| Crystal | Symmetry | Theory | Compression modulus [GPa] |
|---|---|---|---|
| Sc3ZrBi2As2 | Pmm2 | ML-r2SCAN | 82 |
| C38H20N4O2 | P-1 | ML-r2SCAN+rVV10 | 14 |
| Ca3Sc2TaN6 | C2/m | ML-r2SCAN | 166 |
| IrPt2Ge4 | C2/m | ML-r2SCAN | 149 |
| Sb2AsS2 | P21/m | ML-r2SCAN | 21 |
| NaBiS2 (sodium bismuth sulfide) | P4bm | ML-r2SCAN+rVV10 | 44 |
| BaTaBe2Cu2As7 | P-1 | ML-r2SCAN | 68 |
| K2CeY2Ti2O10 | I4/mmm | ML-r2SCAN | 120 |
| Ba5CaS6 | C2/m | ML-r2SCAN+rVV10 | 48 |
| CsRb2Ta3Tl4Ag2O12 | P-1 | ML-r2SCAN | 21 |
| LiCa2Pd3 | R-3m | ML-r2SCAN | 73 |
| Ti5AgZn6 | Immm | ML-r2SCAN | 114 |
| Hf4RuIr3 | I4/mmm | ML-r2SCAN | 218 |
| ErNb3MoS8 | P63/mmc | ML-r2SCAN | 82 |
| InAl7As8 | F-43m | ML-r2SCAN | 74 |
| In2Bi4Te3Se6 | Cc | ML-r2SCAN+rVV10 | 31 |